Surrogate-model predictions

ML-r²SCAN+rVV10 run on Cmcm CaAg(001) on P4/nmm BaHfN2(001) (remark: this method failed a lab check: work of separation) finished: work of separation = 0.73 J/m2
ML-r²SCAN+rVV10 run on anti-ThCr2Si2-type Gd2BiO2(101) on a cubic HfRu(111) substrate finished: work of separation = 2.64 J/m2
ML-r²SCAN+rVV10 run on Fe(110) bonded to Sr-ended SrSnO3(010) (remark: this method failed a lab check: a work of adhesion's change between two substrates) finished: work of separation = 1.34 J/m2
ML-r²SCAN+rVV10 run on Ti(0001) bonded to NiSi(011) (remark: this method has passed no lab check, and failed one on pairs that react) finished: work of separation = 4.4 J/m2
ML-r²SCAN+rVV10 run on TiAl(101) bonded to VC(110) (remark: this method has passed no lab check, and failed one on pairs that react) finished: work of separation = 4.76 J/m2
ML-r²SCAN+rVV10 run on Pt(111) bonded to WSi-ended W5Si3(110) (remark: this method has passed no lab check, and failed one on pairs that react) finished: work of separation = 5.15 J/m2
ML-r²SCAN+rVV10 run on WC-type ZrTe(10-10) on a monoclinic Ni3Sn4(001) substrate finished: work of separation = 0.93 J/m2
ML-r²SCAN+rVV10 run on tetragonal Mo2B(101) on an orthorhombic Ta5B6(010) substrate finished: work of separation = 5.93 J/m2
ML-r²SCAN+rVV10 run on half-Heusler NbFeSb(110) on an InSe(0001) [P63/mmc] substrate finished: work of separation = 0.84 J/m2
ML-r²SCAN+rVV10 run on monoclinic NbTe2(10-1) on a bcc W(100) substrate finished: work of separation = 2.78 J/m2
ML-r²SCAN+rVV10 run on Imma BaAg2(112) on Im-3m V(100) finished: work of separation = 2 J/m2
ML-r²SCAN+rVV10 run on Ca(111) bonded to Ti-ended Ti2AlN(0001) (remark: this method has passed no lab check, and failed one on pairs that react) finished: work of separation = 2.41 J/m2
ML-r²SCAN+rVV10 run on Fm-3m Cu(111) on Pnma GdScO3(110) (remark: this method failed a lab check: work of separation) finished: work of separation = 1.1 J/m2
ML-r²SCAN+rVV10 run on olivine-type Ca2GeO4(100) on a hexagonal BeO(10-10) substrate finished: work of separation = 0.83 J/m2
ML-r²SCAN+rVV10 run on fcc Co(100) on a rhombohedral Ni3C(11-23) substrate finished: work of separation = 4.72 J/m2
ML-r²SCAN+rVV10 run on hexagonal SrPd5(10-10) on a hexagonal Zn(0001) substrate finished: work of separation = 3.05 J/m2
ML-r²SCAN+rVV10 run on Pm-3m Pd3Sn(110) on I41/a ZrGeO4(112) (remark: this method failed a lab check: work of separation) finished: work of separation = 1.46 J/m2
ML-r²SCAN+rVV10 run on δ-NbN(100) on a monoclinic Cu2GeSe3(010) substrate (remark: this method failed a lab check: work of separation) finished: work of separation = 1.38 J/m2
ML-r²SCAN+rVV10 run on Pb(001) bonded to VN(001) (remark: this method has passed no lab check, and failed one on pairs that react) finished: work of separation = 0.82 J/m2
ML-r²SCAN+rVV10 run on Pm-3n Nb3Au(110) on P4/nmm BiOF(001) (remark: this method failed a lab check: work of separation) finished: work of separation = 2.01 J/m2
ML-r²SCAN+rVV10 run on orthorhombic YGe3(010) on a cubic InAs(100) substrate (remark: this method failed a lab check: work of separation) finished: work of separation = 1.92 J/m2
ML-r²SCAN+rVV10 run on Pm-3m ThTe(111) on R-3 CrBr3(0001) (remark: this method failed a lab check: work of separation) finished: work of separation = 0.79 J/m2
ML-r²SCAN+rVV10 run on Cmcm HfSi2(001) on P-62m Pd2Si(11-21) finished: work of separation = 2.81 J/m2
ML-r²SCAN+rVV10 run on hexagonal NbN(10-11) on a cubic Cu3Au(100) substrate finished: work of separation = 3.34 J/m2
ML-r²SCAN+rVV10 run on cubic Fe4N(110) on a TiO2(101) [I41/amd] substrate (remark: this method failed a lab check: work of separation) finished: work of separation = 2.02 J/m2
ML-r²SCAN+rVV10 run on cubic AlAs(110) on a tetragonal BaSrTi2O6(110) [perovskite (100)] substrate finished: work of separation = 1.11 J/m2
ML-r²SCAN+rVV10 run on hcp Er(0001) on a trigonal SrMg2N2(10-11) substrate (remark: this method failed a lab check: work of separation) finished: work of separation = 1.54 J/m2
ML-r²SCAN+rVV10 run on trigonal HfS2(0001) on a cubic NbRuSb(110) substrate finished: work of separation = 1.03 J/m2
ML-r²SCAN+rVV10 run on hexagonal MoN(11-20) on a tetragonal CuAl2(211) substrate finished: work of separation = 2.94 J/m2
ML-r²SCAN+rVV10 run on tetragonal Ta2B(001) on a cubic GaAs(100) substrate (remark: this method failed a lab check: work of separation) finished: work of separation = 3.31 J/m2
ML-r²SCAN+rVV10 run on fcc Co(110) on a fcc Ag(100) substrate finished: work of separation = 2.6 J/m2
ML-r²SCAN+rVV10 run on tetragonal WSi2(001) on a cubic TiRu(100) substrate finished: work of separation = 6.15 J/m2